# Predictions of a model fitted to DFT for known or invented materials (not calculations)

formula; space group; functional; ion-clamped dielectric constant
Ra3CdTa2O9; P-3m1; ML-r2SCANh; 4.23